Compound	Space group	Functional	Remark	Result
melt-quenched amorphous HfNbZrO$_{x}$ (Hf:Nb:Zr = 70:22:8)	-	ML-r2SCAN+rVV10	a learned potential made the glass	E 133 GPa
Cs2CdBr4	P21/c	ML-HSE06	-	estimated VBM–CBM gap 4.47 eV
Mg$_{16}$NiAg$_{12}$Ir$_{3}$	I4/mmm, No. 139	ML-r2SCAN	-	enthalpy of formation -0.24 eV atom⁻¹
a-Zr–Ni–Si–B (54 at.% Zr, 15 at.% Ni, 10 at.% Si and 21 at.% B)	-	ML-r2SCAN	a learned potential made the glass	density 6.33 g/cc